Estimates, from a fitted model

For each compound: ML-estimated elastic constant C44 [GPa]; ML-estimated tensile modulus [GPa]; ML-estimated bulk modulus [GPa]; ML-estimated melting point T_m [K]; ML-estimated highest phonon frequency [cm⁻¹]
VRhNi: 132 271 220 1628 271
F0.8I0.2: 9.5 22.3 13 323 660
Rb3NaTe2O8: 18.4 55 41 1175 799
As4VRu5: 77 214 190 1608 325
Pb0.0148Zn0.7252Fe0.18Mg0.08Al2O4: 141 263 210 1994 812
Ti0.24Cr2.76: 98 277 200 1882 395
Ag0.98Cu0.02: 47.9 85 100 1200 178